Approximate values from a learned model for known or invented materials:

With ML-r²SCAN+rVV10, we obtain for tetragonal LaRuGe (space group P4/nmm) a magnetization M of 0.002 μ_B/atom.